Properties predicted by machine learning for materials that may not exist

We ran ML-r2SCAN and r2SCAN+rVV10 on triclinic AlInSb6Si2Zn2 (P-1, triclinic) and found that its static dielectric constant κ is 14.8.

We ran ML-r2SCAN and r2SCAN+rVV10 on monoclinic Br3In (C2/m, monoclinic) and found that its static dielectric constant κ is 6.53.

We ran ML-r2SCAN on triclinic Li12Nb14O42Zn (P1, triclinic) and found that its static dielectric constant κ is 36.4.

When tetragonal Ag2F8Sr (I422, tetragonal) is calculated with ML-r2SCAN, the static dielectric constant κ is 4.76.